Calculated results with some random noise added

We ran approximate r2SCAN on interstitial Sn [0] in Si (diamond-cubic) (remark: In r2SCAN a form with the displaced host atom further from the guest, or the host further rearranged, lies up to 0.1 eV below the lowest compact form) and found that its hopping barrier for long-range diffusion (in all three dimensions) is 0.96 eV. We ran approximate HSE06 on Ti on Si's site next to a vacancy of C in 4H-SiC (space group P63mc) and found that its association energy for Ti_Si(0) + v_C(0) → Ti_Si–v_C(0) is 2.33 eV. We ran approximate HSE06 on La in place of one Zr atom paired with a W_Hf substitution in HfZrO4 (space group Pc) (an ordered alloy) (remark: some electrons of La_Zr–W_Hf(-5) may be the host's own; La_Zr–W_Hf(-5) may not be converged; La_Zr–W_Hf(-7) may not be converged; some electrons of La_Zr–W_Hf(-7) may be the host's own; the host may rearrange around La_Zr–W_Hf(-7)) and found that its -5/-7 ionization level above the VBM is 6.12 eV. When a vacancy left by a missing O atom immediately neighbouring Si substituting for Al in theta-Al2O3 (space group C2/m) is calculated with approximate HSE06 (remark: Si_Al–v_O(+3) has rearranged away from the named sites), the +3/+1 level, VBM-referenced is 2.63 eV. We ran approximate HSE06 on one Nb atom in place of a host Hf atom with F occupying one O site as its nearest neighbour in monoclinic HfO2 (space group P21/c) and found that its energy released by the reaction F_O(+1) + Nb_Hf(0) → F_O–Nb_Hf(+1) is -0.13 eV. When an empty Cu lattice site next to an empty O lattice site in cuprite (Cu2O) is calculated with approximate HSE06, the complex binding energy with E_F at mid-gap is -0.23 eV. When Ti at an In site paired with a vacant O site in bixbyite In2O3 (space group Ia-3) is calculated with approximate HSE06, the binding energy at E_F = mid-gap is -0.7 eV. We ran approximate r2SCAN on Au atom at an interstitial site, q = -1 in YF3 (space group Pnma) (orthorhombic) and found that its diffusion barrier (in all three dimensions) is 1.13 eV. We ran approximate HSE06 on a V_O vacancy next to a H_i interstitial in litharge-type SnO (remark: the atom fills the vacancy) and found that its charge-neutral pair binding energy is 1.17 eV. When the Ca_Y-N_O complex in cubic Y2O3 (space group Ia-3) is calculated with approximate HSE06, the complex binding energy, Ca_Y(-1) + N_O(+3) → Ca_Y–N_O(+2) is 1.7 eV. When an empty B lattice site as a nearest neighbour of substitutional Be on the B site in cubic BAs (space group F-43m) is calculated with approximate HSE06, the transition level above valence band (-2/-3) is 1.27 eV. When the first-neighbour pair formed by interstitial N and In substituting for Ga in wurtzite GaN (space group P63mc) is calculated with approximate HSE06 (remark: In_Ga–N_i(-1) is lower with its parts further apart), the stabilization energy of the pair in In_Ga(0) + N_i(-1) → In_Ga–N_i(-1) is -0.45 eV. We ran approximate HSE06 on a vacancy of O next to a vacancy of O in rutile TiO2 (remark: sensitive to the host's soft mode; v_O–v_O(+4) may not be converged) and found that its binding energy associated with v_O(+2) + v_O(+2) → v_O–v_O(+4) is 0.09 eV. When Mg substituting for Ti paired with a H_i interstitial in tetragonal SrTiO3 is calculated with approximate HSE06 (remark: sensitive to the host's soft mode; the perfect host can distort, which the reference lacks), the complex binding energy for total charge -1 is -0.04 eV. When Sb on Si's site next to a vacancy of Ge in SiGe, ordered as zinc blende (the real alloy is random) is calculated with approximate HSE06 (remark: Sb_Si–v_Ge(0) can rearrange into a lower defect; Sb_Si–v_Ge(-1) can rearrange into a lower defect; Sb_Si–v_Ge can rearrange into a lower defect), the thermodynamic charge transition level (0/-1) from the valence band is 0.45 eV. We ran approximate r2SCAN on the Pd_Ti–V_Ti complex in rock-salt TiC (remark: The search reached its limit of time before it had tried every likely hop, so a lower path is likelier than usual; The C atoms round a vacancy of Ti can bond to each other in many ways, of which a search meets only some) and found that its long-range migration barrier (in all three dimensions) is 6.3 eV. When N occupying one S site as a nearest neighbour of N substituting for S in 2H-MoS2 (space group P63/mmc) is calculated with approximate HSE06 (remark: N_S–N_S(-2) has its parts in two layers), the 0/-2 level, VBM-referenced is 0.55 eV. We ran approximate HSE06 on Al(Zn) diffusing via V(Zn) with charge -1 in ZnS (space group F-43m) (zinc-blende) and found that its migration enthalpy (in all three dimensions) is 1.65 eV. When a vacant O site beside a Sn atom occupying a Ga site in β-Ga2O3 is calculated with approximate HSE06 (remark: Sn_Ga–v_O(+3) has rearranged away from the named sites), the ε(+3/+1) referenced to the valence band edge is 2.44 eV. We ran approximate HSE06 on Ti on the Al site paired with a Al vacancy with charge -2 in AlAs (space group F-43m) (zinc-blende) and found that its migration barrier (in all three dimensions) is 1.46 eV. When Ge migration by the interstitial mechanism in C (space group Fd-3m) (diamond-cubic, charge +2) is calculated with approximate r2SCAN, the activation energy for migration (in all three dimensions) is 5.22 eV. When a vacant O site and the Ca_Zr substitutional defect on neighbouring sites in monoclinic ZrO2 (space group P21/c) is calculated with approximate HSE06, the binding energy of the pair in charge state -2 is -0.14 eV. We ran approximate HSE06 on a C atom occupying a B site next to O on the N site in cubic BN and found that its binding energy for C_B(-1) + O_N(0) → C_B–O_N(-1) is 2.26 eV. We ran approximate HSE06 on Al at a site normally held by Ge and Ga occupying one Ge site side by side in α-Ge (remark: Al_Ge–Ga_Ge(-1) may not be converged) and found that its -1/-2 charge-state transition energy above the VBM is 0.32 eV.